{"formula": "DyInI3Cl", "sg": "P21/c", "case": "(110) surface", "xc": "ML-r2SCAN+rVV10", "γ_surf [J m-2]": 0.16}
{"formula": "Sm(IO₃)₃·2H₂O", "sg": "P1̄, triclinic", "case": "(11̄1) slab", "xc": "ML-r2SCAN+rVV10", "γ_surf [J m-2]": 0.44}
{"formula": "CoFeO₃ (cobalt iron oxide)", "sg": "R3̄, rhombohedral", "case": "(101̄4) slab", "xc": "ML-r2SCAN+U+rVV10", "γ_surf [J m-2]": 1.81}
{"formula": "CaWO₄ (calcium tungsten oxide)", "sg": "P2₁/c, monoclinic", "case": "(001) slab", "xc": "ML-DFT-r2SCAN", "γ_surf [J m-2]": 0.58}
{"formula": "Mg₂NiSi₂ (magnesium nickel silicide)", "sg": "C2/m, monoclinic", "case": "(001) slab", "xc": "ML-DFT-r2SCAN", "γ_surf [J m-2]": 1.06}
{"formula": "SrTiVO₅ (strontium titanium vanadium oxide)", "sg": "C2/c, monoclinic", "case": "(001) slab", "xc": "ML-DFT-r2SCAN", "γ_surf [J m-2]": 0.85}
{"formula": "Zr9Ag3As5Se6", "sg": "I41/amd", "case": "(001) surface", "xc": "ML-DFT-r2SCAN", "γ_surf [J m-2]": 0.35}
{"formula": "V2Rh3Ge", "sg": "Cmmm", "case": "(131) surface", "xc": "ML-DFT-r2SCAN", "γ_surf [J m-2]": 1.98}
{"formula": "K₃LiCd₄Ga₄P₈", "sg": "P1, triclinic", "case": "(100) slab", "xc": "ML-DFT-r2SCAN", "γ_surf [J m-2]": 0.49}
{"formula": "Ca₂SnSb (calcium tin antimonide)", "sg": "Cmcm, orthorhombic", "case": "(010) slab", "xc": "ML-DFT-r2SCAN", "γ_surf [J m-2]": 0.43}
{"formula": "Sc₂Nb₅C₅ (scandium niobium carbide)", "sg": "P1̄, triclinic", "case": "(1̄11) slab", "xc": "ML-DFT-r2SCAN", "γ_surf [J m-2]": 1.95}
{"formula": "intermetallic Sr₃Zn₃Ga", "sg": "Fd3̄m, cubic", "case": "(310) slab", "xc": "ML-DFT-r2SCAN", "γ_surf [J m-2]": 0.63}